Rough figures, taken from calculations and perturbed at random.

What does approximate r2SCAN give for the upper bound for the barrier height of long-range 3-D migration of Ca migration by the interstitial mechanism in TiO2 (P42/mnm, rutile, charge +2) (remark: The test that the top is a first-order saddle didn't settle)? about 2.1 eV.
Method: approximate r2SCAN; property: upper bound for the barrier height of long-range 3-D migration; structure: diffusion of interstitial Pd in β-Ga$_2$O$_3$ (C2/m, neutral charge state); value: 2.1 eV.
With exchange and correlation described by approximate r2SCAN, the upper bound for the barrier height of long-range 3-D migration for vacancy-mediated C diffusion on the O sublattice in rutile SnO$_2$ (P4$_2$/mnm, neutral charge state, unpaired electrons: 2) (remark: At the lowest form or the saddle a carrier is only weakly bound, and spreads over much of the supercell) is 2.7 eV.
If you need the upper bound for the barrier height of long-range 3-D migration for Zr migration by the interstitial mechanism in YF3 (Pnma, orthorhombic, charge +2, unpaired electrons: 2) (remark: If the spin changes on the way, to 0 unpaired electrons, the barrier in r2SCAN could be as low as 1.15 eV, or lower if opposite spins part; If the spin changes on the way, to 0 unpaired electrons, the barrier in HSE06 could be as low as 1.09 eV, or lower if opposite spins part), approximate r2SCAN gives about 1.92 eV.
For diffusion of interstitial P in rutile TiO$_2$ (P4$_2$/mnm, 5+ charge state) (remark: In r2SCAN a form with the displaced host atom further from the guest, or the host further rearranged, lies up to 0.5 eV below the lowest compact form), the upper bound for the barrier height of long-range 3-D migration expected from approximate r2SCAN is 2.6 eV.
Next is Be migration by the interstitial mechanism in YF3 (Pnma, orthorhombic, charge +2), where approximate r2SCAN puts the upper bound for the barrier height of long-range 3-D migration at about 1.48 eV.
As for diffusion of interstitial vanadium in ordered zinc blende InGaAs$_2$ (P$\bar{4}$m2, 2+ charge state, unpaired electrons: 3), the upper bound for the barrier height of long-range 3-D migration with approximate r2SCAN comes out at about 1.25 eV.
Evaluating the upper bound for the barrier height of long-range 3-D migration for diffusion of interstitial Mn in tetragonal SnO (P4/nmm, 2+ charge state, unpaired electrons: 5) with approximate r2SCAN gives about 0.6 eV.
If you need the upper bound for the barrier height of long-range 3-D migration for diffusion of interstitial P in θ-Al$_2$O$_3$ (C2/m, 5+ charge state) (remark: r2SCAN's barrier changed by +0.41 eV from the smaller supercell to the larger, so it may not be converged in the cell's size; In r2SCAN a form with the displaced host atom further from the guest, or the host further rearranged, lies up to 0.6 eV below the lowest compact form), approximate r2SCAN gives about 3.92 eV.
Entry for diffusion of interstitial Ta in zircon-type ZrSiO$_4$ (I4$_1$/amd, 5+ charge state): approximate r2SCAN upper bound for the barrier height of long-range 3-D migration = 2.22 eV.
Turning to vacancy-mediated Ga diffusion on the Si sublattice in 4H-SiC (P6$_3$mc, 2- charge state, unpaired electrons: 3) (remark: The lowest form has the vacancy as far from the guest as the definition allows, so they may repel, and be kept together only by the definition; At the lowest form or the saddle a carrier is only weakly bound, and spreads over much of the supercell; If the spin changes on the way, to 1 unpaired electrons, the barrier in r2SCAN could be as low as 3.64 eV; If the spin changes on the way, to 1 unpaired electrons, the barrier in HSE06 could be as low as 3.52 eV), the approximate r2SCAN upper bound for the barrier height of long-range 3-D migration amounts to 4.4 eV.
System: diffusion of interstitial B in bulk 2H-MoS$_2$ (P6$_3$/mmc, 1- charge state); functional: approximate r2SCAN; upper bound for the barrier height of long-range 3-D migration: 1.5 eV.
The approximate r2SCAN functional places the upper bound for the barrier height of long-range 3-D migration for diffusion of interstitial Ta in polar orthorhombic HfO$_2$ (Pca2$_1$, 5+ charge state) at 3.35 eV.
For the upper bound for the barrier height of long-range 3-D migration of diffusion of interstitial B in hcp Co (P6$_3$/mmc), approximate r2SCAN yields 1.40 eV.
With exchange and correlation described by approximate r2SCAN, the upper bound for the barrier height of long-range 3-D migration for diffusion of interstitial Ga in 4H-SiC (P6$_3$mc, 1+ charge state) is 2.99 eV.
